# ML estimates for possibly hypothetical materials

According to ML-r²SCAN+rVV10, monoclinic C8Cl8O2 (No. 14) has a predicted band gap of 3.52 eV.